Predictions of a model fitted to DFT for real and hypothetical materials.

With ML-r2SCAN, we obtain for Hf2Pt2SnGe [Pm] an effective mass (holes) of 0.64 mₑ.